These calculated values have been blurred a little, so none is exact.

Turning to carbon diffusing interstitially in rutile SnO2 (net charge +4), the approximate r²SCAN upper bound on the migration barrier (in all three dimensions) amounts to 2.04 eV.
The short answer is that the approximate HSE06 with spin–orbit coupling hole barrier from the first layer into the second for the interface of InGaP (In fraction 0.4375) with AlGaAs (Al fraction 0.5) on GaAs(001) is 0.00 eV.
For diffusion of scandium-site iron via scandium vacancies in bixbyite Sc2O3 (triply negative, unpaired electrons: 5), the top of the highest hop in which the guest moves expected from approximate HSE is about 2.21 eV.
Approximate r2SCAN+rVV10 with HSE06 band edges | a rhombohedral Sb2Te2Se(0001)/α-GaGeTe(0001) junction | conduction offset (film less substrate) | -0.3 eV
We report the approximate HSE segregation energy (from the interior of Si) for the Si-on-Si0.75Ge0.25(001) heterojunction with Te incorporated on an interfacial Ge or Si lattice site (1.66×10¹⁴ cm⁻²) (remark: the alloy is an ordered stand-in) as about 0.01 eV.
We consider Cd in Al at 500 K, for which the approximate r²SCAN free energy of segregation to grain boundaries is about -0.52 eV.
With the approximate r2SCAN+rVV10 with HSE06 band edges functional, the electron barrier from the lower sheet into the upper for a vertical MoSSe/ZrSe2 heterostructure of monolayers works out to about 1.11 eV.
Estimated electron barrier from the lower sheet into the upper for a vertical PtSeTe/HfS2 heterostructure of monolayers (remark: unreliable, as it has next to no gap) (approximate r2SCAN+rVV10 with HSE06 band edges): 0.7 eV.
